| Crystal | Functional | Remark | W$_{sep}$ (unrelaxed) [J/m2] |
|---|---|---|---|
| largely disordered Au3Cr on amorphous ZrO2 | ML-r2SCAN | a learned potential made the glass | 1.36 |
| Bi$_{3}$Cu/a-HfO$_{2}$ stack | ML-r2SCAN | a learned potential made the glass | 0.20 |